Estimates from a network trained on simulations for materials that may not exist (not simulated directly).

Calculations on GaAs/In0.375Al0.625As0.4375Sb0.5625 on In0.875Ga0.125As(001) with ML-HSE06 with spin–orbit coupling (remark: this method failed a lab check) yield a valence band offset of the first layer with respect to the second layer of 0.1 eV. With ML-HSE06 with spin–orbit coupling, we obtain for InGaAs (In content 50%)/InPSb (Sb content 31.25%) grown on InP(001) (remark: this method failed a lab check) a valence band offset of the first layer with respect to the second layer of -0.3 eV.